Estimated by a model fitted to DFT

## fcc platinum (110)/cubic Laves phase ZrW2 (110)
ML-predicted r2SCAN+rVV10 results
ideal work of separation: 7 J/m2

## trigonal IrGe4 (0001)/AuCu3-type TmIn3 (111)
ML-predicted r2SCAN+rVV10 results
ideal work of separation: 2.2 J/m2

## niobium (110)/Sr-terminated orthorhombic perovskite-structured strontium stannate (010) interface
ML-predicted r2SCAN+rVV10 results
remark: this method failed a lab check: a work of adhesion's change between two substrates
ideal work of separation: 1.4 J/m2

## rutile ruthenium dioxide (110)/tetragonal iron platinum (100)
ML-predicted r2SCAN+rVV10 results
ideal work of separation: 2.8 J/m2

## fcc copper (111)/orthorhombic YCuS2 (001)
ML-predicted r2SCAN+rVV10 results
remark: this method failed a lab check: work of separation
ideal work of separation: 0.9 J/m2

## tetragonal gold(I) iodide (001)/cubic tin telluride (100)
ML-predicted r2SCAN+rVV10 results
ideal work of separation: 0.3 J/m2

## orthorhombic ZrPtGe (001)/fcc gold (110)
ML-predicted r2SCAN+rVV10 results
ideal work of separation: 2.8 J/m2

## tetragonal molybdenum dioxide (100)/trigonal platinum disulfide (0001)
ML-predicted r2SCAN+rVV10 results
remark: this method failed a lab check: work of separation
ideal work of separation: 0.2 J/m2